Surrogate-model predictions

an ML model of a dielectric-dependent hybrid + SOC predicts that the interface of Ba$_{0.5}$Pb$_{0.5}$HfO$_3$ with Ca$_{0.5}$Pb$_{0.5}$HfO$_3$ (substrate: BaHf$_{0.5}$Sn$_{0.5}$O$_3$(001)) (remark: this method failed a lab check) has a band offset VBM(Ba$_{0.5}$Pb$_{0.5}$HfO$_3$) − VBM(Ca$_{0.5}$Pb$_{0.5}$HfO$_3$) of -0.5 eV.
an ML model of a dielectric-dependent hybrid + SOC gives the interface of PbZr$_{0.75}$Ti$_{0.25}$O$_3$ with SrHf$_{0.25}$Ti$_{0.75}$O$_3$ (substrate: PbZr$_{0.75}$Ti$_{0.25}$O$_3$(001)) (remark: this method failed a lab check) a band offset VBM(PbZr$_{0.75}$Ti$_{0.25}$O$_3$) − VBM(SrHf$_{0.25}$Ti$_{0.75}$O$_3$) of 0.7 eV.
an ML model of a dielectric-dependent hybrid + SOC predicts that the interface of YInO$_3$ with YLuO$_3$ (substrate: Ba$_{0.5}$Sr$_{0.5}$TiO$_3$(001)) (remark: this method failed a lab check) has a band offset VBM(YInO$_3$) − VBM(YLuO$_3$) of -0.3 eV.
an ML model of a dielectric-dependent hybrid + SOC gives K0.5Ag0.5SbO3/YScO3 on SrHf0.75Ti0.25O3(001) (remark: this method failed a lab check) a band offset VBM(K$_{0.5}$Ag$_{0.5}$SbO$_3$) − VBM(YScO$_3$) of 0.4 eV.
an ML model of a dielectric-dependent hybrid + SOC predicts that the interface of Y$_{0.5}$Bi$_{0.5}$ScO$_3$ with SrZr$_{0.75}$Sn$_{0.25}$O$_3$ (substrate: BiGaO$_3$(001)) (remark: this method failed a lab check) has a band offset VBM(Y$_{0.5}$Bi$_{0.5}$ScO$_3$) − VBM(SrZr$_{0.75}$Sn$_{0.25}$O$_3$) of 1.5 eV.
an ML model of a dielectric-dependent hybrid + SOC predicts that the interface of LaLuO$_3$ with NaTa$_{0.5}$Sb$_{0.5}$O$_3$ (substrate: SrZrO$_3$(001)) (remark: this method failed a lab check) has a band offset VBM(LaLuO$_3$) − VBM(NaTa$_{0.5}$Sb$_{0.5}$O$_3$) of 0.6 eV.
an ML model of a dielectric-dependent hybrid + SOC gives the interface of PbHf$_{0.25}$Sn$_{0.75}$O$_3$ with LaLuO$_3$ (substrate: PbSnO$_3$(001)) (remark: this method failed a lab check) a band offset VBM(PbHf$_{0.25}$Sn$_{0.75}$O$_3$) − VBM(LaLuO$_3$) of 0.1 eV.
an ML model of a dielectric-dependent hybrid + SOC predicts that the interface of LaGa$_{0.25}$Sc$_{0.75}$O$_3$ with PbHfO$_3$ (substrate: PbHf$_{0.25}$Sn$_{0.75}$O$_3$(001)) (remark: this method failed a lab check) has a band offset VBM(LaGa$_{0.25}$Sc$_{0.75}$O$_3$) − VBM(PbHfO$_3$) of -0.8 eV.
an ML model of a dielectric-dependent hybrid + SOC gives the interface of β-Al$_{0.75}$Ga$_{1.25}$O$_3$ with β-In$_{0.25}$Ga$_{1.75}$O$_3$ (substrate: β-In$_{0.25}$Ga$_{1.75}$O$_3$(010)) (remark: this method failed a lab check) a band offset VBM(β-Al$_{0.75}$Ga$_{1.25}$O$_3$) − VBM(β-In$_{0.25}$Ga$_{1.75}$O$_3$) of 0.1 eV.
an ML model of a dielectric-dependent hybrid + SOC predicts that SrHfO3/NaTa0.25Nb0.75O3 on Sr0.5Pb0.5HfO3(001) (remark: this method failed a lab check) has a band offset VBM(SrHfO$_3$) − VBM(NaTa$_{0.25}$Nb$_{0.75}$O$_3$) of -0.7 eV.
an ML model of a dielectric-dependent hybrid + SOC predicts that the interface of K$_{0.5}$Na$_{0.5}$NbO$_3$ with Sr$_{0.5}$Ca$_{0.5}$HfO$_3$ (substrate: KTaO$_3$(001)) (remark: this method failed a lab check) has a band offset VBM(K$_{0.5}$Na$_{0.5}$NbO$_3$) − VBM(Sr$_{0.5}$Ca$_{0.5}$HfO$_3$) of 0.5 eV.
an ML model of a dielectric-dependent hybrid + SOC predicts that BaHf0.5Ge0.5O3/KNbO3 on Ca0.5Pb0.5Sn0.5Ti0.5O3(001) (remark: this method failed a lab check) has a band offset VBM(BaHf$_{0.5}$Ge$_{0.5}$O$_3$) − VBM(KNbO$_3$) of -0.2 eV.
an ML model of a dielectric-dependent hybrid + SOC gives the interface of BaSn$_{0.75}$Ge$_{0.25}$O$_3$ with SrZrO$_3$ (substrate: PrScO$_3$(001)) (remark: this method failed a lab check) a band offset VBM(BaSn$_{0.75}$Ge$_{0.25}$O$_3$) − VBM(SrZrO$_3$) of 0.1 eV.
an ML model of a dielectric-dependent hybrid + SOC predicts that the interface of β-AlGaO$_3$ with β-Al$_{1.5}$In$_{0.5}$O$_3$ (substrate: β-Al$_{0.75}$In$_{0.25}$GaO$_3$(010)) (remark: this method failed a lab check) has a band offset VBM(β-AlGaO$_3$) − VBM(β-Al$_{1.5}$In$_{0.5}$O$_3$) of 0.2 eV.
an ML model of a dielectric-dependent hybrid + SOC gives the interface of KTaO$_3$ with YSc$_{0.75}$In$_{0.25}$O$_3$ (substrate: KTaO$_3$(001)) (remark: this method failed a lab check) a band offset VBM(KTaO$_3$) − VBM(YSc$_{0.75}$In$_{0.25}$O$_3$) of 0.0 eV.
an ML model of a dielectric-dependent hybrid + SOC gives β-In0.5Ga1.5O3/β-In0.25Ga1.75O3 on β-Al0.75In0.5Ga0.75O3(010) (remark: this method failed a lab check) a band offset VBM(β-In$_{0.5}$Ga$_{1.5}$O$_3$) − VBM(β-In$_{0.25}$Ga$_{1.75}$O$_3$) of 0.0 eV.
an ML model of a dielectric-dependent hybrid + SOC gives the interface of SrZr$_{0.5}$Sn$_{0.5}$O$_3$ with Ba$_{0.5}$Ca$_{0.5}$HfO$_3$ (substrate: Ba$_{0.5}$Pb$_{0.5}$TiO$_3$(001)) (remark: this method failed a lab check) a band offset VBM(SrZr$_{0.5}$Sn$_{0.5}$O$_3$) − VBM(Ba$_{0.5}$Ca$_{0.5}$HfO$_3$) of -0.2 eV.
an ML model of a dielectric-dependent hybrid + SOC gives the interface of KTaO$_3$ with NaTa$_{0.5}$Sb$_{0.5}$O$_3$ (substrate: YIn$_{0.75}$Lu$_{0.25}$O$_3$(001)) (remark: this method failed a lab check) a band offset VBM(KTaO$_3$) − VBM(NaTa$_{0.5}$Sb$_{0.5}$O$_3$) of 0.3 eV.
an ML model of a dielectric-dependent hybrid + SOC gives the interface of β-Al$_{0.75}$Ga$_{1.25}$O$_3$ with β-AlGaO$_3$ (substrate: β-Ga$_2$O$_3$(010)) (remark: this method failed a lab check) a band offset VBM(β-Al$_{0.75}$Ga$_{1.25}$O$_3$) − VBM(β-AlGaO$_3$) of 0.0 eV.
an ML model of a dielectric-dependent hybrid + SOC predicts that the interface of PbSn$_{0.5}$Ti$_{0.5}$O$_3$ with KNbO$_3$ (substrate: YAl$_{0.5}$Lu$_{0.5}$O$_3$(001)) (remark: this method failed a lab check) has a band offset VBM(PbSn$_{0.5}$Ti$_{0.5}$O$_3$) − VBM(KNbO$_3$) of 0.8 eV.
an ML model of a dielectric-dependent hybrid + SOC predicts that the interface of β-Ga$_2$O$_3$ with β-Al$_{1.25}$Ga$_{0.75}$O$_3$ (substrate: β-Al$_{0.25}$Ga$_{1.75}$O$_3$(001)) (remark: this method failed a lab check) has a band offset VBM(β-Ga$_2$O$_3$) − VBM(β-Al$_{1.25}$Ga$_{0.75}$O$_3$) of 0.2 eV.
an ML model of a dielectric-dependent hybrid + SOC gives the interface of Ba$_{0.5}$Pb$_{0.5}$Sn$_{0.5}$Ti$_{0.5}$O$_3$ with PbSnO$_3$ (substrate: LaInO$_3$(001)) (remark: this method failed a lab check) a band offset VBM(Ba$_{0.5}$Pb$_{0.5}$Sn$_{0.5}$Ti$_{0.5}$O$_3$) − VBM(PbSnO$_3$) of -0.2 eV.
an ML model of a dielectric-dependent hybrid + SOC predicts that the interface of Y$_{0.5}$Bi$_{0.5}$Al$_{0.25}$In$_{0.75}$O$_3$ with LaAl$_{0.5}$Sc$_{0.5}$O$_3$ (substrate: Ba$_{0.5}$Pb$_{0.5}$TiO$_3$(001)) (remark: this method failed a lab check) has a band offset VBM(Y$_{0.5}$Bi$_{0.5}$Al$_{0.25}$In$_{0.75}$O$_3$) − VBM(LaAl$_{0.5}$Sc$_{0.5}$O$_3$) of 0.9 eV.
an ML model of a dielectric-dependent hybrid + SOC predicts that the interface of PbSnO$_3$ with SrZr$_{0.75}$Sn$_{0.25}$O$_3$ (substrate: Sr$_{0.5}$Pb$_{0.5}$SnO$_3$(001)) (remark: this method failed a lab check) has a band offset VBM(PbSnO$_3$) − VBM(SrZr$_{0.75}$Sn$_{0.25}$O$_3$) of 1.1 eV.